Learned estimates of DFT results for materials that may not exist:

ML-DFT-HSE06 gives ordered Zr0.5Ti0.5Co4Si3 (space group Cm) a predicted band gap Eg of 0.00 eV.

ML-DFT-r2SCAN gives Ca8W7N24Te (space group P1) a r2SCAN electronic dielectric constant of 7.31.

ML-RPBE predicts that a Hf3Ge(110) slab (space group P4_2/n) has a ΔE_CO* (RPBE) of -2.21 eV.

ML-DFT-r2SCAN gives LiNiP3H6O8 (space group P1) a r2SCAN electronic dielectric constant of 2.56.

ML-DFT-r2SCAN predicts that a Ta4TiN3(001) slab (space group C2) has a WF of 3.70 eV.

ML-RPBE predicts that the (110) surface of Rb4La3Ge9Pt15Au5 (space group Cmcm) has a H adsorption energy (RPBE) of -0.29 eV.

ML-DFT-r2SCAN gives the (001) surface of MgTh4N5 (space group C2/m) a WF of 2.72 eV.

ML-r2SCAN+rVV10 predicts that C12O2F10 (space group C2/c) has a me* of 3.6 m₀.

ML-r2SCAN+rVV10 gives a-W–O–N (26.8 at.% W, 58.5 at.% O and 14.6 at.% N) (remark: a learned potential made the glass) a Young's modulus of 62 GPa.

ML-DFT-HSE06 gives a rhodium-on-lanthanum antisite defect in perovskite LaRhO3 (remark: further charges may be stable) an acceptor ionization energy (0/−1) of 1.39 eV.

ML-r2SCAN with HSE06 band edges predicts that Sc vacancy in ScSnNbO6 (space group Pbca) (remark: further charges may be stable) has an E(+1/0) - E_VBM of 1.42 eV.

ML-DFT-r2SCAN gives Y8ZnNi2Rh (space group P-3) an ωp of 1.81 eV.

ML-r2SCAN+U gives Na5Mo2F13 (space group C2/m) an incompressibility of 40.4 GPa.

ML-r2SCAN+U gives SmCo3Cl4O5 (space group Pbam) an incompressibility of 75 GPa.

ML-DFT-r2SCAN gives an amorphous SiO2/HfO2 gate stack with 75% Po–25% Sc oxide dipole layer (remark: a learned potential made the glass; this method failed a lab check; the HfO2 is largely crystalline) a threshold voltage shift ΔVth of -0.777 V.

ML-DFT-r2SCAN predicts that a HfNb2B4(010) slab (space group Immm) has a specific surface energy of 3.44 J m⁻².